# Estimates from a network trained on simulations for known or invented materials

When PbTi0.25Zr0.75O3/SrZrO3 grown on Ba0.5Pb0.5SnO3(001) is calculated with an ML model of a dielectric-dependent hybrid+SOC (remark: this method failed a lab check), the valence band offset ΔEv (positive if lower in SrZrO3) is 1.2 eV.
We ran an ML model of the study of a defect (r²SCAN+rVV10, against HSE06's band edges) on hydrogen at an interstitial site (H_i) in BrCu2I [I-42d, No. 122] (remark: further charges may be stable) and found that its ΔEf of the defect at midgap under optimal growth conditions for its formation is 1.4 eV.
When a (101) slab of CaO9Ti4 [I-4, No. 82] is calculated with ML-r2SCAN, the γ_surf is 0.9 J m⁻².
When Al3La4O12Si [Im-3m, No. 229] is calculated with ML-r2SCAN, the heat of formation is -3.5 eV atom⁻¹.
When bilayer CoCl2 is calculated with ML-r²SCAN+rVV10 (remark: this method failed a lab check), the interfacial work of separation is 0.21 J m⁻².
When Fm-3m Li3Sb(110) on Ibam Ba2ZnAs2(110) is calculated with ML-r²SCAN+rVV10 (remark: this method failed a lab check), the separation work is 0.7 J m⁻².
We ran ML-r2SCAN on a (102) slab of Cr2Ga6Zn3 [Pmmn, No. 59] and found that its γ_surf is 1.0 J m⁻².
When Ga3N5Sc2 [Pmn21, No. 31] is calculated with ML-r2SCAN, the estimated electronic band gap is 1.7 eV.
When RuO2/GaN(0001) is calculated with ML-r²SCAN with HSE06 band edges (remark: this method failed a lab check), the n-type SBH is 1.1 eV.
We ran ML-r²SCAN with HSE06 band edges on antimony on the tin site (Sb_Sn) in CdF6Sn [R-3, No. 148] (remark: further charges may be stable) and found that its ε(+1/0) − Ev is 5.3 eV.
When Ca2Ga2H2O8Si [I-42m, No. 121] is calculated with ML-r2SCAN, the total (electronic + ionic) dielectric constant is 8.
When TaNb12Mo3 [P4/mmm] is calculated with ML-r2SCAN, the compression modulus is 193 GPa.